Calculated results with some random noise added

According to approximate hybrid DFT (HSE06), the carbon-vacancy pair (CSi–VO) in α-quartz SiO2 has a (-/2-) double acceptor level below the conduction band of 0.14 eV.
At the approximate hybrid DFT (HSE06) level, the carbon-calcium pair (CGa–CaGa) in hexagonal GaN shows a (+/0) donor level below the conduction band of 2.37 eV.
According to approximate hybrid DFT (HSE06), the vacancy-vacancy pair (VC–VSi) in 4H-SiC (space group P6_3mc) has a (+/0) donor level below the conduction band of 1.37 eV.